Surrogate-model predictions

When migration of the bromine interstitial in wurtzite BeO [P6_3mc] (charge state +1) is calculated with surrogate r2SCAN, the migration barrier is 1.86 eV.

When vacancy-assisted diffusion of substitutional cadmium on silicon sites in 4H-SiC [P6_3mc] (charge state +2) is calculated with ML-HSE06, the migration barrier is 4.33 eV.

We ran ML-predicted r2SCAN on vacancy-assisted diffusion of substitutional rhenium on zinc sites in wurtzite ZnO [P6_3mc] (charge state -2) and found that its migration barrier is 1.87 eV.

We ran surrogate r2SCAN on vacancy-assisted diffusion of substitutional tin on nitrogen sites in WC-type TaN [P-6m2] and found that its migration barrier is 5.4 eV.

When Bi migration by the interstitial mechanism in ZrO2 [P42/nmc] (tetragonal, charge -1) is calculated with surrogate r2SCAN, the migration barrier is 1.12 eV.

When migration of the tin interstitial in rhombohedral LaAlO3 [R-3c] (charge state +2) is calculated with estimated r2SCAN, the migration barrier is 1.57 eV.

We ran ML-predicted HSE06 on As migration by the interstitial mechanism in La2O3 [P-3m1] (hexagonal, charge +1) and found that its migration barrier is 1.09 eV.

When migration of the barium interstitial in rock-salt MgO [Fm-3m] (charge state +2) is calculated with surrogate HSE06, the migration barrier is 2.42 eV.

We ran estimated HSE06 on vacancy-assisted diffusion of substitutional germanium on gallium sites in zinc-blende GaSb [F-43m] (charge state 0) and found that its migration barrier is 1.68 eV.

When vacancy-assisted diffusion of substitutional silicon on tellurium sites in zinc-blende ZnTe [F-43m] (charge state 0) is calculated with ML-estimated r2SCAN, the migration barrier is 1.63 eV.

When migration of the oxygen interstitial in zinc-blende GaAs [F-43m] (charge state 0) is calculated with ML-estimated r2SCAN, the migration barrier is 1.92 eV.

We ran ML-predicted r2SCAN on migration of the chromium interstitial in ordered zinc-blende Si0.5Ge0.5 [F-43m] (charge state +2) and found that its migration barrier is 0.8 eV.

We ran ML-predicted r2SCAN on migration of the iodine interstitial in bixbyite Sc2O3 [Ia-3] (charge state -1) and found that its migration barrier is 1.74 eV.

We ran estimated HSE06 on P migration by the interstitial mechanism in Al2O3 [R-3c] (corundum, charge +1) and found that its migration barrier is 2.11 eV.

We ran surrogate HSE06 on migration of the scandium interstitial in zircon-type HfSiO4 [I4_1/amd] (charge state +1) and found that its migration barrier is 0.32 eV.

We ran surrogate HSE06 on migration of the vanadium interstitial in cuprite Cu2O [Pn-3m] (charge state +1) and found that its migration barrier is 0.89 eV.

When vacancy-assisted diffusion of substitutional copper on carbon sites in diamond-cubic C [Fd-3m] (charge state +1) is calculated with surrogate r2SCAN, the migration barrier is 6.79 eV.

When vacancy-assisted diffusion of substitutional nickel on titanium sites in rock-salt TiC [Fm-3m] is calculated with ML-r2SCAN, the migration barrier is 4.67 eV.

We ran estimated HSE06 on migration of the germanium interstitial in garnet Y3Al5O12 [Ia-3d] (charge state 0) and found that its migration barrier is 0.69 eV.

We ran ML-r2SCAN on migration of the titanium interstitial in polar orthorhombic HfO2 [Pca2_1] (charge state +3) and found that its migration barrier is 2.82 eV.

When Ti migration by the interstitial mechanism in ZnS [F-43m] (zinc-blende, charge +1) is calculated with ML-HSE06, the migration barrier is 1.34 eV.

We ran estimated r2SCAN on migration of the platinum interstitial in wurtzite AlN [P6_3mc] (charge state +2) and found that its migration barrier is 1.59 eV.

When vacancy-assisted diffusion of substitutional nitrogen on fluorine sites in fluorite-type CaF2 [Fm-3m] (charge state -1) is calculated with ML-predicted r2SCAN, the migration barrier is 1.32 eV.

When migration of the ruthenium interstitial in rhombohedral YOF [R-3m] (charge state +3) is calculated with ML-predicted HSE06, the migration barrier is 2.27 eV.

When migration of the manganese interstitial in rutile TiO2 [P4_2/mnm] (charge state +2) is calculated with estimated r2SCAN, the migration barrier is 0.67 eV.

When migration of the ruthenium interstitial in diamond-cubic Ge [Fd-3m] (charge state +3) is calculated with estimated r2SCAN, the migration barrier is 0.92 eV.

We ran ML-predicted HSE06 on migration of the molybdenum interstitial in bulk 2H-WS2 [P6_3/mmc] (charge state +3) and found that its migration barrier is 1.62 eV.

When migration of the tungsten interstitial in zinc-blende GaP [F-43m] (charge state 0) is calculated with ML-predicted r2SCAN, the migration barrier is 1.11 eV.

When migration of the phosphorus interstitial in bulk 2H-MoS2 [P6_3/mmc] (charge state +1) is calculated with estimated HSE06, the migration barrier is 0.9 eV.

We ran estimated HSE06 on migration of the silicon interstitial in zinc-blende AlAs [F-43m] (charge state -2) and found that its migration barrier is 1.13 eV.

When migration of the selenium interstitial in α-quartz SiO2 [P3_221] (charge state +2) is calculated with ML-HSE06, the migration barrier is 0.65 eV.

When migration of the tin interstitial in zinc-blende CdTe [F-43m] (charge state +2) is calculated with ML-predicted r2SCAN, the migration barrier is 0.89 eV.